## F-43m InSb(111)B on P63/mmc MoSe2(0001), fit 2
ML-r²SCAN+rVV10 with HSE06 band edges results
valence band discontinuity ΔE_v (positive if higher in InSb): 1.0 eV

## LiInBr4 in P21/c
ML-r2SCAN results
static dielectric constant ε_0: 7